At the ML-HSE06 + spin-orbit coupling level, Zn0.0625Cd0.9375Te/CdTe on CdTe(001) (remark: this method failed a lab check) shows a conduction band offset of CdTe with respect to Zn$_{0.0625}$Cd$_{0.9375}$Te of -0.01 eV.
According to ML-DD-RSH-CAM, an In dopant on a Cd site (InCd) in cubic Cd$_{12}$Zn$_3$SiSe$_{16}$ [#217] (remark: further charges may be stable) has a donor level (0/1+) above E$_v$ of 1.75 eV.
According to ML-DFT (r2SCAN), the (110) face of tetragonal FeGaAs$_2$ [#122] has a WF of 4.97 eV.
According to ML-GW (G0W0 from r2SCAN), YTaO4 [Cm] has an estimated E$_{gap}$ of 5.70 eV.
According to ML-DD-RSH-CAM with spin-orbit coupling, SrTiV2O8 [I-4m2] has an estimated E$_{gap}$ of 4.63 eV.
According to ML-r2SCAN+rVV10, monoclinic Be$_3$Si$_2$Ag$_2$Sb$_3$P [#6] has a heat of formation of 0.03 eV/atom.
According to ML-r2SCAN+rVV10 with HSE06 band edges, P42/mnm MoO2(100) on F-43m GaAs(110) (remark: this method failed a lab check) has a Schottky barrier Φ$_n$ of 1.04 eV.
At the ML-DFT (r2SCAN) level, the (310) surface of Nb3Ta [Fm-3m] shows a WF of 3.81 eV.
At the ML-DFT (r2SCAN) level, triclinic Se$_2$Cl$_9$F$_3$ [#2] shows an electronic contribution to the dielectric constant from r2SCAN of 3.40.
At the ML-DFT (r2SCAN) level, tetragonal Ag$_2$MnSiS$_4$ [#82] shows a lattice contribution to the thermal conductivity at 300 K (directional average, single isotope per element, r2SCAN + BTE) of 0.66 W/(m K).
According to ML-DFT (r2SCAN), the (0001) surface of Y8PtSe3S4 [R-3m] has a surface energy per unit area of 1.16 J/m2.
At the ML-hybrid DFT (HSE06) level, triclinic Cu$_8$Sc$_{15}$NbO$_{40}$ [#1] shows an estimated E$_{gap}$ of 1.40 eV.
At the ML-DFT (r2SCAN) level, amorphous SiO$_2$/HfO$_2$ with a mixed-oxide dipole layer (75% Pm, 25% Nb) (remark: a learned potential made the glass; this method failed a lab check; the HfO2 is largely crystalline) shows a V$_t$ shift of -0.404 V.
At the ML-r2SCAN+rVV10 level, amorphous P86Sr14 oxide (remark: a learned potential made the glass) shows a mass per unit volume of 2.80 g cm⁻³.
According to ML-r2SCAN+rVV10 with HSE06 band edges, the RbTmO$_2$(0001) [R-3m]/AlN(10-10) [P6$_3$mc] interface (remark: 4f levels left out) has a valence band offset of RbTmO$_2$ with respect to AlN of 3.69 eV.
According to ML-r2SCAN+rVV10, non-crystalline Ge$_{0.36}$Sb$_{0.34}$Te$_{0.3}$ (remark: a learned potential made the glass) has a mass per unit volume of 5.75 g cm⁻³.